According to ML-r2SCAN meta-GGA, Ge12Ir3RuRh4 (P-6) has a plasma frequency of 2.9 eV. According to ML-r2SCAN+rVV10, CaMg12 (I4/mmm) has a plasma frequency of 4.9 eV. At the ML-r2SCAN meta-GGA level, AuInGa3 (P21/m) shows a plasma frequency of 6.3 eV. According to ML-r2SCAN meta-GGA, Ba3Ni2Sn7 (Cmmm) has a plasma frequency of 3.6 eV. At the ML-r2SCAN meta-GGA level, Sr2ScO4 (I4/mmm) shows a plasma frequency of 1.7 eV. At the ML-r2SCAN meta-GGA level, Ce4Rh4Ge3 (C2/c) shows a plasma frequency of 1.3 eV. According to ML-r2SCAN meta-GGA, Sr2Pd2Al3 (C2/m) has a plasma frequency of 4.0 eV. At the ML-r2SCAN meta-GGA level, Na5Zr6TiTe3 (P21/m) shows a plasma frequency of 1.8 eV. At the ML-r2SCAN+rVV10 level, BiSb2 (Immm) shows a plasma frequency of 6.4 eV. According to ML-r2SCAN meta-GGA, SrPdZnGe2 (I-4m2) has a plasma frequency of 5.2 eV. According to ML-r2SCAN meta-GGA, NiPdP (P4/nmm) has a plasma frequency of 4.7 eV. At the ML-r2SCAN meta-GGA level, La3Mg4Ta2InIr (Fm-3m) shows a plasma frequency of 2.5 eV. At the ML-r2SCAN meta-GGA level, FeRh2Ir (I-4m2) shows a plasma frequency of 4.3 eV. According to ML-r2SCAN, from the Fermi surface, Al2HfN3 (P-3m1) has a ⟨ħω_p⟩ of 4.9 eV. At the ML-r2SCAN meta-GGA level, Sr2Mg3Ag4Sb2Ir4 (C2/m) shows a plasma frequency of 3.3 eV. At the ML-r2SCAN meta-GGA level, BeCuPt9Rh (I4/mmm) shows a plasma frequency of 4.9 eV.